These calculated values have been blurred a little, so none is exact.

Approximate DFT (r2SCAN) puts the lowest calculated energy vs. the NN pair (charge -4, separation 4.56 Å) for Ca on Zr's site next to Sr on Zr's site in monoclinic ZrO2 (P21/c) at -0.10 eV.
In this work, the rigid work of separation for 1L-WSSe (S side down) supported on IrTe₂ at the approximate r2SCAN+rVV10 level is 0.1 J/m^2.
At the approximate hybrid DFT (HSE06) level, the metastable charge-state transition level (3-/2-) under the CBM for Ba on Hf's site next to F on O's site in monoclinic HfO2 (P21/c) is 0.53 eV.
For the energy barrier for migration along [0 0 1] of Fe interstitial migration in rutile germanium dioxide (triply positive, unpaired electrons: 1) (remark: By the program's test, r2SCAN's top is a crossing of two electronic states, and not a smooth saddle; If the spin changes on the way, to 3 unpaired electrons, the barrier in r2SCAN in the smaller cell could be as low as 1.03 eV; If the spin changes on the way, to 5 unpaired electrons, the barrier in r2SCAN could be as low as 0.42 eV; In HSE06 the form with 5 unpaired electrons is 0.19 eV lower, and its own barrier is 0.32 eV), approximate hybrid DFT (HSE06) yields 1.8 eV.
This section concerns C on the Ga site adjacent to C on the N site in wurtzite gallium nitride (remark: the host may rearrange around C_Ga–C_N(+3)), whose metastable charge-state transition level (2+/3+) referenced to the VBM in approximate hybrid DFT (HSE06) is 0.70 eV.
Our approximate r2SCAN+rVV10 with HSE06 band edges estimate of the conduction-band edge of the film above that of the substrate for the SrHBr(001)/CaNb₂O₄(100) heterojunction is -0.40 eV.
Using approximate r2SCAN (VASP, relaxed), we find that the E_seg (bulk → site) for substitutional P on Ge site 6 (7 Ti, 1 Ge and 1 Si neighbors) in the amorphous Ti₀.₅₀(Si,Ge)0.50 contact film on Si₀.₅Ge₀.₅ (sample 4) is about -1.22 eV.
For a system consisting of Au interstitial migration in orthorhombic yttrium fluoride (singly negative), the approximate DFT (r2SCAN) energy barrier for three-dimensional migration is about 1.0 eV.
The approximate DFT (r2SCAN) functional places the energy with respect to the main interfacial site when replacing gallium in the first atomic layer of GaN for the B-for-Al or B-for-Ga substitution at the heterointerface of AlN on (0001)-oriented GaN (areal density 2.85 × 10¹⁴ cm⁻²) at -0.03 eV.
The upper-bound migration barrier for 3D percolation for H interstitial migration in θ-alumina (singly negative), according to approximate DFT (r2SCAN), is 2.56 eV.
